Task: estimate the ML-r²SCAN+rVV10 result for Rb$_{2}$SnGeP$_{2}$ (space group P3m1).
Answer: hole mass 0.53 m_e

Task: estimate the ML-r²SCAN+rVV10 result for Mg(O$_{2}$)F$_{2}$ (space group C2/m).
Answer: hole mass 16.2 m_e

Q: What does ML-r²SCAN+rVV10 give for HgBeS$_{2}$ (space group I$\bar{4}$2d)?
A: The hole mass is 0.88 m_e.

Q: What does ML-r²SCAN+rVV10 give for RbKSiTeS$_{2}$ (space group C2/m)?
A: The hole mass is 1.48 m_e.

Task: estimate the ML-r²SCAN+rVV10 result for Rb$_{8}$As$_{2}$Se (space group Immm).
Answer: hole mass 2.79 m_e

Q: What does ML-r²SCAN+rVV10 give for Rb$_{2}$Li$_{4}$Ca$_{4}$AgBr$_{15}$ (space group Cm)?
A: The hole mass is 5.2 m_e.

Task: estimate the ML-r²SCAN result for CsLa2NbO6 (space group P21/c).
Answer: hole mass 5.9 m_e

Q: What does ML-r²SCAN+rVV10 give for Ca$_{3}$GeCl$_{2}$ (space group Fd$\bar{3}$m)?
A: The hole mass is 2.47 m_e.